According to ML-DFT (r2SCAN), Sc2Mo3GeB2 (space group I-42m) has a bulk modulus B of 178 GPa. According to ML-r²SCAN+rVV10, CaGe3 (space group Pm-3m) has a bulk modulus B of 64 GPa.